Estimates for ideal, clean interfaces

compound  theory  remark  W_sep [J/m2]
CuPd (110)/Sc-ended ScB₂ (112̄1) (aluminium diboride type) interface  ML-estimated r2SCAN+rVV10  this method has passed no lab check, and failed one on pairs that react  2.93
HfB₁₂ (100) on a NaTlO₂ (101̄4) substrate  ML-estimated r2SCAN+rVV10  this method failed a lab check: work of separation  1.47